ML-r2SCAN predicts that VLiS₂ [P31m, #157] has an energy advantage of parallel spin alignment over the best alternative arrangement of -20 meV per magnetic atom.
ML-r2SCAN predicts that Co₂HfLi [P4/mmm, #123] has an imaginary part of the dielectric constant due to interband transitions at 3 eV of 15.
ML-r2SCAN+U and HSE06 predicts that Mo₄Fe₃Mn₉O₂₄ [Cc, #9] has a highest longitudinal piezoelectric coefficient g of 17 mV m/N.
ML-r2SCAN shifted to the HSE06 gap gives Mn₂HfNa₈P₂S₅ [P1̄, #2] an estimated absorption onset relative to the band gap of 0.12 eV.